Estimates, from a fitted model

Columns: ML-estimated formation enthalpy [eV/atom]; ML-estimated linear thermal expansion coefficient [10⁻⁶/K]
CaHfAlS4F, -2.18 11
Sr12Ta9O20F29, -3.69 13
Cr0.51V0.49O2, -2.36 7.6
terbium ytterbium oxide (TbYbO3), -3.82 8
cesium yttrium cobalt oxide (Cs12YCo7O18), -1.65 20
BiSe0.37S0.63I, -0.39 22
Si2Pt, -0.44 10
Sr2Tl intermetallic, -0.39 24